Please note that all values here are machine-learned estimates of the indicated method's results, not actual calculations or measurements. Some random noise has been added.

Applied to one F atom in an interstitial position at the interface that SiGe(001) forms with GdSi (remark: an idealized interface), estimated r2SCAN gives the solute segregation energy (energy with the dopant at its preferred interface site less that with it in the semiconductor) as -2.8 eV.
Based on estimated r2SCAN, the interface segregation energy for the N_i defect in the interfacial region of TiCu/Si(001) (remark: an idealized interface) is estimated at about -2.4 eV.
Here the segregation energy per dopant atom for an extra Cu atom between lattice sites located at the Si(110)/ErBi boundary (remark: an idealized interface) is given by estimated r2SCAN as -2.0 eV.
The value we adopt for the estimated r2SCAN best-site segregation energy of substitutional Te sitting between the NiGa film and the SiGe(001) surface (remark: an idealized interface) is -1.8 eV.
Within the estimated r2SCAN approximation, the segregation energy (minimum dopant energy over interface sites minus its energy within the semiconductor) for Ta2Si on SiGe(001) with one Sn atom in place of a host Si atom at the interface (remark: an idealized interface) takes the value 0.2 eV.
Within the estimated r2SCAN approximation, the interface segregation energy (referenced to the dopant inside the semiconductor, negative if the best interface site attracts it) for substitutional Bi at the plane of contact between LaGe (relaxed from COD 7222537) and Si(111) (remark: an idealized interface) takes the value about -1.90 eV.
In this work, the dopant segregation energy for the Hf3Ge2/Si(001) interface with the Li_i defect (remark: an idealized interface) at the estimated r2SCAN level is -0.1 eV.
Q: What is the estimated r2SCAN segregation energy (final minus initial energy as the dopant leaves the semiconductor interior for the best interface site) for Mg on a host lattice site at the plane of contact between AuZn (relaxed from COD 1510322) and Ge(001) (remark: an idealized interface)? A: -2.1 eV.
As for the ScSi/Ge(110) heterointerface hosting an interstitial Au atom (remark: an idealized interface), the solute segregation energy (energy with the dopant at its preferred interface site less that with it in the semiconductor) with estimated r2SCAN comes out at -2.96 eV.
